Estimates, from a fitted model

One useful number: Ba₃Ag₁.₉₆Cu₀.₀₄Sn₂S₈ has an ML-estimated bandgap of 2.1 electron volts.